Properties predicted by machine learning for real and hypothetical materials.

LiAsSe2 (P-3m1, No. 164)
functional: ML-r2SCAN+rVV10
bulk modulus: 43.2 GPa